A fitted model's guesses (not simulated directly).

We ran ML-r2SCAN meta-GGA on amorphous Zn58Fe34Nb8 oxide (remark: a learned potential made the glass) and found that its static dielectric constant is 15.5.